Output of a DFT surrogate.

As₀.₂₃Sb₀.₁₂Se₀.₆₅ glass was studied in ML-r2SCAN+D3 (remark: a learned potential made the glass), where its predicted electronic band gap ignoring tail states equals 1.50 eV.